Estimated by a model fitted to DFT

monoclinic HfO2 (P21/c), Ni_Hf-Sr_Hf pair / ML-estimated HSE06 / binding energy associated with Ni_Hf(-3) + Sr_Hf(-2) → Ni_Hf–Sr_Hf(-5) -0.85 eV
wurtzite GaN, Fe_Ga-Sr_Ga complex / ML-predicted HSE06 / defect-pair binding energy for Fe_Ga(0) + Sr_Ga(0) → Fe_Ga–Sr_Ga(0) 0.41 eV
monoclinic ZrO2, single K interstitial directly beside F on the O sublattice / ML-estimated HSE06 / pair binding energy at total charge +2 -0.11 eV
4H-SiC (P63mc), single Co interstitial paired with a single C interstitial at nearest-neighbour distance / ML-predicted HSE06 / binding energy at E_F = the conduction band's bottom 2.04 eV
orthorhombic Si2N2O, Zr_Si-Zr_Si pair / ML-estimated HSE06 / binding energy at E_F = mid-gap 0.14 eV
β-Ga2O3, Ge on Ga's site next to Nb on Ga's site / ML-estimated HSE06 / energy lowering upon pairing, Ge_Ga(+1) + Nb_Ga(0) → Ge_Ga–Nb_Ga(+1) 0.03 eV
bixbyite In2O3, W on In's site next to interstitial N / ML-estimated HSE06 / charge-conserving binding energy for W_In(+3) + N_i(-1) → W_In–N_i(+2) 2.31 eV
tungstenite (WS2) (P63/mmc), complex of fluorine in place of one sulfur atom and nitrogen substituting for sulfur / ML-HSE06 / binding energy at E_F = the conduction band's bottom 0.23 eV
diamond cubic Si, Pt replacing a Si atom beside Ge in place of one Si atom / estimated HSE06 / binding energy (attraction positive) for Ge_Si(0) + Pt_Si(+1) → Ge_Si–Pt_Si(+1) 0.06 eV
alpha-Al2O3 (R-3c), Sn_Al substitution beside lutetium substituting for aluminum / estimated HSE06 / binding energy of the pair in charge state -2 0.46 eV
zinc-blende GaAs (F-43m), B on Ga's site next to Ge on Ga's site / ML-HSE06 / E_B (neutral) -0.03 eV
fluorite CaF2, complex of Sn substituting for Ca and an extra, interstitial H atom / ML-HSE06 / stabilization energy of the pair in Sn_Ca(0) + H_i(-1) → Sn_Ca–H_i(-1) 0.95 eV
ZnTe (F-43m), substitutional Sc on the Zn sublattice beside Na substituting for Zn / ML-predicted HSE06 / binding energy of the neutral pair 2.44 eV
Hf0.5Zr0.5O2 in hafnia's polar orthorhombic form, with Hf and Zr in alternate (001) planes, Ta_Hf-Ti_Hf complex / estimated HSE06 / complex binding energy with E_F at mid-gap 0.14 eV
germanium, Be in place of one Ge atom paired with a H interstitial / surrogate HSE06 / fixed-charge binding energy (q = -1) 1.12 eV
β-Si3N4, first-neighbour pair formed by substitutional Sb on the Si site and the O_N substitutional defect / estimated HSE06 / reaction energy gain for O_N(+1) + Sb_Si(-1) → O_N–Sb_Si(0) 2.46 eV